These calculated values have been blurred a little, so none is exact

Q: What does approximate HSE06 give for a complex of N in place of one O atom and a F atom at an interstitial site in monoclinic HfO2 (space group P21/c) (remark: N_O–F_i(+2) can rearrange into a lower defect; the host may rearrange around N_O–F_i(+2); N_O–F_i can rearrange into a lower defect; the host may rearrange around F_i(0); F_i can rearrange into a lower defect)?
A: The reaction energy gain for N_O(+2) + F_i(0) → N_O–F_i(+2) is 2.26 eV.

Task: estimate the approximate HSE06 result for F on O's site next to a vacancy of Si in alpha-quartz SiO2 (space group P3221).
Answer: binding energy (Fermi level at the valence band's top) 3.1 eV

Task: estimate the approximate HSE06 result for a nearest-neighbor pair of a Ga vacancy and Al in place of one Ga atom in monoclinic Ga2O3 (remark: Al_Ga–v_Ga(+1) can rearrange into a lower defect; Al_Ga–v_Ga can rearrange into a lower defect; v_Ga(+1) can rearrange into a lower defect; the host may rearrange around v_Ga(+1); v_Ga can rearrange into a lower defect).
Answer: binding energy (positive if they attract) (Al_Ga(0) + v_Ga(+1) → Al_Ga–v_Ga(+1)) -0.79 eV

Q: What does approximate HSE06 give for substitutional O on the N sublattice beside Al replacing a B atom in bulk hexagonal BN?
A: The binding energy (positive if they attract) (Al_B(0) + O_N(0) → Al_B–O_N(0)) is 2.2 eV.

Q: What does approximate HSE06 give for a complex of Be substituting for Ga and a missing Ga atom in wurtzite GaN (space group P63mc) (remark: Be_Ga–v_Ga can rearrange into a lower defect)?
A: The energy gain upon Be_Ga(-1) + v_Ga(0) → Be_Ga–v_Ga(-1) is -0.18 eV.

Task: estimate the approximate HSE06 result for the nearest-neighbour configuration of a vacancy left by a missing O atom and Ta substituting for Zr in monoclinic ZrO2 (space group P21/c).
Answer: energy lowering upon pairing, Ta_Zr(0) + v_O(-1) → Ta_Zr–v_O(-1) 0.89 eV

Task: estimate the approximate HSE06 result for the Be_Al-Be_Al complex in zinc-blende AlAs.
Answer: binding energy for all-neutral constituents 0.44 eV

Q: What does approximate HSE06 give for an oxygen vacancy beside tin at an indium site in cubic In2O3?
A: The energy gain upon Sn_In(+1) + v_O(+1) + e⁻ → Sn_In–v_O(+1) is -0.29 eV.